Task: estimate the ML-r²SCAN+rVV10 result for As4SeS2 (space group I41md).
Answer: bulk modulus 16.1 GPa

Q: What does ML-PBEsol give for a Nd3Cu4Si4(110) slab (space group Immm)?
A: The surface energy is 1.46 J/m2.

Q: What does ML-r2SCAN give for amorphous Y39Si38La23 oxide (remark: a learned potential made the glass)?
A: The estimated gap with tail states is 4.48 eV.

Q: What does ML-r²SCAN+rVV10 give for single-layer ZrS2 supported on VSe2?
A: The unrelaxed work of separation is 0.26 J/m².